| formula | theory | remark | unrelaxed work of separation [J/m²] |
|---|---|---|---|
| crystalline Ta$_3$NbC$_4$ in contact with Al$_2$O$_3$ | ML-DFT-r2SCAN | a learned potential made the glass | 1.33 |
| Ru$_3$Ir in contact with ZrO$_2$, with 7 O/nm² at the interface | ML-DFT-r2SCAN | a learned potential made the glass | 2.00 |
| Pt$_3$Mg in contact with HfSiO$_4$, with 7 O/nm² at the interface | ML-DFT-r2SCAN | a learned potential made the glass | 2.16 |
| largely disordered BeW in contact with ZrO$_2$, with 7 O/nm² at the interface | ML-DFT-r2SCAN | a learned potential made the glass | 2.70 |
| crystalline Mo$_3$Rh in contact with ZrO$_2$, with 4.5 O/nm² at the interface | ML-DFT-r2SCAN | a learned potential made the glass | 3.00 |
| crystalline IrTc in contact with HfSiO$_4$ | ML-DFT-r2SCAN | a learned potential made the glass | 1.22 |
| largely disordered LuW on amorphous HfSiO4 with 7 O/nm² between them | ML-DFT-r2SCAN | a learned potential made the glass | 2.84 |
| ScSn in contact with Al$_2$O$_3$ | ML-DFT-r2SCAN | a learned potential made the glass | 1.96 |
| CoPb in contact with ZrO$_2$, with 2 O/nm² at the interface | ML-DFT-r2SCAN | a learned potential made the glass | 0.99 |
| largely disordered PbRu in contact with Al$_2$O$_3$ | ML-DFT-r2SCAN | a learned potential made the glass | 0.39 |
| Cu$_3$Pd in contact with HfO$_2$ | ML-DFT-r2SCAN | a learned potential made the glass | 1.24 |
| Lu3Ga on amorphous Al2O3 | ML-DFT-r2SCAN | a learned potential made the glass | 3.81 |
| SbN in contact with HfO$_2$ | ML-DFT-r2SCAN | a learned potential made the glass | 0.92 |
| crystalline Mo$_3$WN$_4$ in contact with ZrO$_2$, with 4.5 O/nm² at the interface | ML-DFT-r2SCAN | a learned potential made the glass | 3.86 |
| Re3Sc on amorphous ZrO2 | ML-DFT-r2SCAN | a learned potential made the glass | 3.94 |
| crystalline NbHfC$_2$ in contact with HfO$_2$ | ML-DFT-r2SCAN | a learned potential made the glass | 1.88 |
| crystalline Mo$_3$ScN$_4$ in contact with ZrO$_2$ | ML-DFT-r2SCAN | a learned potential made the glass | 2.30 |
| Y in contact with ZrO$_2$, with 2 O/nm² at the interface | ML-DFT-r2SCAN | a learned potential made the glass | 5.00 |
| Tl$_3$La in contact with SiO$_2$ | ML-DFT-r2SCAN | a learned potential made the glass | 0.77 |
| crystalline SbMgN$_2$ in contact with Al$_2$O$_3$, with 7 O/nm² at the interface | ML-DFT-r2SCAN | a learned potential made the glass | 2.51 |
| crystalline MoNbN$_2$ in contact with Al$_2$O$_3$ | ML-DFT-r2SCAN | a learned potential made the glass | 1.61 |
| NiFe on amorphous ZrO2 with 7 O/nm² between them | ML-DFT-r2SCAN | a learned potential made the glass | 2.79 |
| crystalline V$_3$Ni in contact with ZrO$_2$ | ML-DFT-r2SCAN | a learned potential made the glass | 3.84 |
| Os$_3$Y in contact with Al$_2$O$_3$, with 7 O/nm² at the interface | ML-DFT-r2SCAN | a learned potential made the glass | 2.62 |